Estimates for ideal, clean interfaces

{"formula": "Pm-3m ZrIr3(100) on R-3m Ba3V2O8(01-12)", "xc": "estimated r2SCAN+rVV10", "remark": "this method failed a lab check: work of separation", "work of separation [J/m²]": 1.09}
{"formula": "P6_3/mmc Ti2InN(0001) on Fd-3m YRh2(111)", "xc": "estimated r2SCAN+rVV10", "work of separation [J/m²]": 3.75}
{"formula": "Im-3m Fe(110) on I4/mmm Y2BiO2(101)", "xc": "estimated r2SCAN+rVV10", "work of separation [J/m²]": 1.76}
{"formula": "P6_3/mmc Er(10-10) on Cmcm La3TaO7(100)", "xc": "estimated r2SCAN+rVV10", "remark": "this method failed a lab check: work of separation", "work of separation [J/m²]": 1.88}
{"formula": "P2_1/c Co2Al9(001) on P-3m1 Ag2F(01-11)", "xc": "estimated r2SCAN+rVV10", "work of separation [J/m²]": 2.38}
{"formula": "Pmmn Ag3Sn(001) on Pm-3m MgPd(111)", "xc": "estimated r2SCAN+rVV10", "work of separation [J/m²]": 2.39}
{"formula": "Pnma LaAsTe(001) on P6_3/mmc LaSeF(10-10)", "xc": "estimated r2SCAN+rVV10", "work of separation [J/m²]": 0.67}
{"formula": "Pn-3m Cu2O(111) on I4_1/a SrAu2O4(100)", "xc": "estimated r2SCAN+rVV10", "work of separation [J/m²]": 2.17}
{"formula": "Cmcm Nb2B3(010) on Cmcm ScGe(111)", "xc": "estimated r2SCAN+rVV10", "work of separation [J/m²]": 3.1}
{"formula": "Fm-3m RbCl(100) on P4mm BaTiO3(100)", "xc": "estimated r2SCAN+rVV10", "work of separation [J/m²]": 0.44}
{"formula": "P6_3/mmc Sr(0001) on P4/nmm BiOF(001)", "xc": "estimated r2SCAN+rVV10", "remark": "this method failed a lab check: work of separation", "work of separation [J/m²]": 0.95}
{"formula": "Fd-3m ZrW2(100) on P6_3mc PbI2(0001)", "xc": "estimated r2SCAN+rVV10", "remark": "this method failed a lab check: work of separation", "work of separation [J/m²]": 1.19}
{"formula": "Au(111) in contact with B-terminated MoB2(0001)", "xc": "estimated r2SCAN+rVV10", "remark": "this method has passed no lab check, and failed one on pairs that react", "work of separation [J/m²]": 2.44}
{"formula": "P2_1/c MoO2(010) on Ccce AuSn4(010)", "xc": "estimated r2SCAN+rVV10", "work of separation [J/m²]": 0.56}
{"formula": "Cmcm TaB(111) on Pm-3m HfRu(100)", "xc": "estimated r2SCAN+rVV10", "work of separation [J/m²]": 5.36}
{"formula": "Pm-3m TaIr3(100) on Pnma Ca2GeO4(010)", "xc": "estimated r2SCAN+rVV10", "remark": "this method failed a lab check: work of separation", "work of separation [J/m²]": 1.55}
{"formula": "P4_2/mnm MgF2(110) on Fm-3m NaI(110)", "xc": "estimated r2SCAN+rVV10", "work of separation [J/m²]": 0.75}
{"formula": "P-6m2 WC(10-10) on I-4 Cu2ZnGeTe4(001)", "xc": "estimated r2SCAN+rVV10", "remark": "this method failed a lab check: work of separation", "work of separation [J/m²]": 1.17}
{"formula": "Fm-3m K2Se(110) on Fd-3m La2Zr2O7(110)", "xc": "estimated r2SCAN+rVV10", "work of separation [J/m²]": 0.6}
{"formula": "R-3m YOF(0001) on Pnma SrZnO2(100)", "xc": "estimated r2SCAN+rVV10", "work of separation [J/m²]": 0.46}
{"formula": "I4/mmm CsAuCl3(001) on Fm-3m PbTe(100)", "xc": "estimated r2SCAN+rVV10", "work of separation [J/m²]": 0.17}
{"formula": "Fm-3m VN(100) on Fm-3m Pb(110)", "xc": "estimated r2SCAN+rVV10", "work of separation [J/m²]": 0.85}
{"formula": "I4/mmm NbPd3(001) on R-3 CaSnO3(10-14)", "xc": "estimated r2SCAN+rVV10", "remark": "this method failed a lab check: work of separation", "work of separation [J/m²]": 2.7}
{"formula": "P-3m1 ZrTe2(0001) on F-43m InP(111)B", "xc": "estimated r2SCAN+rVV10", "remark": "this method failed a lab check: work of separation", "work of separation [J/m²]": 0.38}
{"formula": "Cmcm CrB(111) on Fm-3m NiSi2(111)", "xc": "estimated r2SCAN+rVV10", "work of separation [J/m²]": 2.95}
{"formula": "Fm-3m NbN(100) on P6_3/mmc MnBi(10-10)", "xc": "estimated r2SCAN+rVV10", "work of separation [J/m²]": 0.83}
{"formula": "F-43m NiMnSb(100) on R-3m RbPrSe2(10-11)", "xc": "estimated r2SCAN+rVV10", "remark": "this method failed a lab check: work of separation", "work of separation [J/m²]": 0.86}
{"formula": "Os(0001) in contact with LaAlO3(10−10)", "xc": "estimated r2SCAN+rVV10", "remark": "this method failed a lab check: a work of adhesion's change between two substrates", "work of separation [J/m²]": 1.22}
{"formula": "P63/mmc NbSe2(0001) on Pnma Co2Si(100)", "xc": "estimated r2SCAN+rVV10", "work of separation [J/m²]": 2.12}
{"formula": "P63/mcm Zr5Si3(10-10) on P4/mbm Hf3Ge2(100)", "xc": "estimated r2SCAN+rVV10", "work of separation [J/m²]": 3.32}
{"formula": "P2_1/m ZrS3(001) on P6_3/mmc InSe(0001)", "xc": "estimated r2SCAN+rVV10", "work of separation [J/m²]": 0.27}
{"formula": "Fm-3m Co2MnSi(111) on Pm-3m PrMg(110)", "xc": "estimated r2SCAN+rVV10", "work of separation [J/m²]": 3.22}